{"compound": "amorphous Zn53B47 oxynitride with 54% N", "method": "ML-r2SCAN with HSE06's shift", "remark": "a learned potential made the glass; this method failed a lab check", "estimated Tauc gap energy ET [eV]": 3.33}
{"compound": "amorphous 88.5HfO2–4.2La2O3–7.3GeO2 (mol%)", "method": "ML-r2SCAN with HSE06's shift", "remark": "a learned potential made the glass; this method failed a lab check", "estimated Tauc gap energy ET [eV]": 5.44}
{"compound": "amorphous 45SnO2–30TeO2–25BaO (mol%)", "method": "ML-r2SCAN with HSE06's shift", "remark": "a learned potential made the glass; this method failed a lab check", "estimated Tauc gap energy ET [eV]": 3.33}
{"compound": "amorphous Ge20Ga14Se27Hf39", "method": "ML-r2SCAN with HSE06's shift", "remark": "a learned potential made the glass; this method failed a lab check", "estimated Tauc gap energy ET [eV]": 2.11}
{"compound": "amorphous 58.1SiO2–30.2HfO2–11.7Ta2O5 (mol%)", "method": "ML-r2SCAN with HSE06's shift", "remark": "a learned potential made the glass; this method failed a lab check", "estimated Tauc gap energy ET [eV]": 5.29}
{"compound": "amorphous Te51La49 oxide", "method": "ML-r2SCAN with HSE06's shift", "remark": "a learned potential made the glass; this method failed a lab check", "estimated Tauc gap energy ET [eV]": 3.80}
{"compound": "amorphous Si0.96Pb0.04O1.354N0.404", "method": "ML-r2SCAN with HSE06's shift", "remark": "a learned potential made the glass; this method failed a lab check", "estimated Tauc gap energy ET [eV]": 5.04}
{"compound": "amorphous 34.2Bi2O3–44.3PbO–21.5TeO2 (mol%)", "method": "ML-r2SCAN with HSE06's shift", "remark": "a learned potential made the glass; this method failed a lab check", "estimated Tauc gap energy ET [eV]": 3.04}
{"compound": "amorphous La70Mg21Ta9 oxide", "method": "ML-r2SCAN with HSE06's shift", "remark": "a learned potential made the glass; this method failed a lab check", "estimated Tauc gap energy ET [eV]": 4.99}
{"compound": "amorphous 50.4ZrO2–22.3La2O3–21.6Nb2O5–5.8HfO2 (mol%)", "method": "ML-r2SCAN with HSE06's shift", "remark": "a learned potential made the glass; this method failed a lab check", "estimated Tauc gap energy ET [eV]": 4.59}
{"compound": "amorphous 35.3La2O3–56.1SiO2–8.6P2O5 (mol%)", "method": "ML-r2SCAN with HSE06's shift", "remark": "a learned potential made the glass; this method failed a lab check", "estimated Tauc gap energy ET [eV]": 6.32}
{"compound": "amorphous Si0.8Zr0.2O0.8N0.8", "method": "ML-r2SCAN with HSE06's shift", "remark": "a learned potential made the glass; this method failed a lab check", "estimated Tauc gap energy ET [eV]": 3.76}
{"compound": "amorphous 37.6Y2O3–36.9SiO2–21.3HfO2–4.3Ta2O5 (mol%)", "method": "ML-r2SCAN with HSE06's shift", "remark": "a learned potential made the glass; this method failed a lab check", "estimated Tauc gap energy ET [eV]": 5.54}
{"compound": "amorphous 55.7HfO2–32TiO2–9.3SiO2–3.1La2O3 (mol%)", "method": "ML-r2SCAN with HSE06's shift", "remark": "a learned potential made the glass; this method failed a lab check", "estimated Tauc gap energy ET [eV]": 4.36}
{"compound": "amorphous Hf0.64Al0.23B0.13O1.108N0.475", "method": "ML-r2SCAN with HSE06's shift", "remark": "a learned potential made the glass; this method failed a lab check", "estimated Tauc gap energy ET [eV]": 3.92}
{"compound": "amorphous Si0.83Sr0.17O0.579N0.834", "method": "ML-r2SCAN with HSE06's shift", "remark": "a learned potential made the glass; this method failed a lab check", "estimated Tauc gap energy ET [eV]": 4.83}